Machine-learning estimates for possibly hypothetical materials (not simulated directly):

We ran ML-r2SCAN with HSE06 band edges on the point defect Y_Ga in rhombohedral Y3GaO6 [R-3] (growth conditions giving the lowest defect formation energy) (remark: further charges may be stable) and found that its defect formation energy at the valence band maximum (q = 0) is 0.6 eV.

We ran ML-r2SCAN+rVV10 with HSE06 band edges on S on Te's site in NaAlTeS [I212121] (in the growth that favours it most) (remark: further charges may be stable) and found that its defect formation energy at the valence band maximum (q = 0) is 0.2 eV.

When the point defect H_i in monoclinic Ba2SrWO6 [C2/m] (growth conditions giving the lowest defect formation energy) is calculated with ML-r2SCAN with HSE06 band edges (remark: further charges may be stable), the defect formation energy at the valence band maximum (q = 0) is 1.7 eV.

When the point defect Cl_O in orthorhombic MgGe2O5 [Cmcm] (growth conditions giving the lowest defect formation energy) is calculated with ML-r2SCAN with HSE06 band edges (remark: further charges may be stable), the defect formation energy at the valence band maximum (q = 0) is 3.4 eV.

When interstitial H in MgSnN2 [I-42d] (in the growth that favours it most) is calculated with ML-r2SCAN with HSE06 band edges (remark: further charges may be stable), the defect formation energy at the valence band maximum (q = 0) is 1.5 eV.

We ran ML-r2SCAN with HSE06 band edges on the point defect Sc_Ba in monoclinic Ba2Sc2O5 [C2/m] (growth conditions giving the lowest defect formation energy) (remark: further charges may be stable) and found that its defect formation energy at the valence band maximum (q = 0) is 1.9 eV.

We ran ML-r2SCAN with HSE06 band edges on the point defect Se_As in monoclinic Hf2RhIrAs2 [Pm] (growth conditions giving the lowest defect formation energy) (remark: further charges may be stable) and found that its defect formation energy at the valence band maximum (q = 0) is 1.4 eV.

When the point defect P_Si in orthorhombic SiSeS [Cmmm] (growth conditions giving the lowest defect formation energy) is calculated with ML-r2SCAN+rVV10 with HSE06 band edges (remark: further charges may be stable), the defect formation energy at the valence band maximum (q = 0) is 1.1 eV.

When Ta on Al's site in Ag2Al2Se3S [C2] (in the growth that favours it most) is calculated with ML-r2SCAN with HSE06 band edges (remark: further charges may be stable), the defect formation energy at the valence band maximum (q = 0) is 2.1 eV.

When the point defect U_O in triclinic CuUO2Cl4 [P-1] (growth conditions giving the lowest defect formation energy) is calculated with ML-r2SCAN with HSE06 band edges (remark: further charges may be stable), the defect formation energy at the valence band maximum (q = 0) is 4.1 eV.

We ran ML-r2SCAN+rVV10 with HSE06 band edges on the point defect Al_i in triclinic Al3O5 [P-1] (growth conditions giving the lowest defect formation energy) (remark: further charges may be stable) and found that its defect formation energy at the valence band maximum (q = 0) is 7.6 eV.

When the point defect Cl_S in tetragonal YPS4 [I41/acd] (growth conditions giving the lowest defect formation energy) is calculated with ML-r2SCAN+rVV10 with HSE06 band edges (remark: further charges may be stable), the defect formation energy at the valence band maximum (q = 0) is 1.6 eV.

When Bi on Cd's site in ZnCd4Se5 [R3m] (in the growth that favours it most) is calculated with ML-r2SCAN+rVV10 with HSE06 band edges (remark: further charges may be stable), the defect formation energy at the valence band maximum (q = 0) is 1.0 eV.

When the point defect P_O in monoclinic ZnSiO3 [C2/c] (growth conditions giving the lowest defect formation energy) is calculated with ML-r2SCAN with HSE06 band edges (remark: further charges may be stable), the defect formation energy at the valence band maximum (q = 0) is 4.3 eV.

When the point defect W_Nb in rhombohedral Ca2LaNbO6 [R3] (growth conditions giving the lowest defect formation energy) is calculated with ML-r2SCAN with HSE06 band edges (remark: further charges may be stable), the defect formation energy at the valence band maximum (q = 0) is 0.6 eV.

When the point defect F_Se in monoclinic Cu2CdSiTeSe3 [Cm] (growth conditions giving the lowest defect formation energy) is calculated with ML-r2SCAN with HSE06 band edges (remark: further charges may be stable), the defect formation energy at the valence band maximum (q = 0) is 2.2 eV.

When the point defect Ca_Ag in orthorhombic Ag2SnTeS2 [Imm2] (growth conditions giving the lowest defect formation energy) is calculated with ML-r2SCAN+rVV10 with HSE06 band edges (remark: further charges may be stable), the defect formation energy at the valence band maximum (q = 0) is 1.2 eV.

When the point defect Si_P in monoclinic RbCrP2SeS6 [C2] (growth conditions giving the lowest defect formation energy) is calculated with ML-r2SCAN with HSE06 band edges (remark: further charges may be stable), the defect formation energy at the valence band maximum (q = 0) is 1.2 eV.

We ran ML-r2SCAN with HSE06 band edges on the point defect N_S in rhombohedral CdGa4P4S [R3m] (growth conditions giving the lowest defect formation energy) (remark: further charges may be stable) and found that its defect formation energy at the valence band maximum (q = 0) is 2.3 eV.

When the point defect K_Sr in rhombohedral Sr3Ga3As5 [R-3c] (growth conditions giving the lowest defect formation energy) is calculated with ML-r2SCAN+rVV10 with HSE06 band edges (remark: further charges may be stable), the defect formation energy at the valence band maximum (q = 0) is 0.5 eV.

When the point defect V_Na in tetragonal Na2GaInSe4 [I-42m] (growth conditions giving the lowest defect formation energy) is calculated with ML-r2SCAN with HSE06 band edges (remark: further charges may be stable), the defect formation energy at the valence band maximum (q = 0) is 1.0 eV.

When the point defect Rh_Mg in cubic MgRh2Se4 [Fd-3m] (growth conditions giving the lowest defect formation energy) is calculated with ML-r2SCAN with HSE06 band edges (remark: further charges may be stable), the defect formation energy at the valence band maximum (q = 0) is 0.6 eV.

We ran ML-r2SCAN with HSE06 band edges on the point defect Ge_As in tetragonal MgAs2 [I4122] (growth conditions giving the lowest defect formation energy) (remark: further charges may be stable) and found that its defect formation energy at the valence band maximum (q = 0) is 1.5 eV.

When the point defect Ho_In in tetragonal In2Se2S [I41md] (growth conditions giving the lowest defect formation energy) is calculated with ML-r2SCAN+rVV10 with HSE06 band edges (remark: further charges may be stable), the defect formation energy at the valence band maximum (q = 0) is 1.4 eV.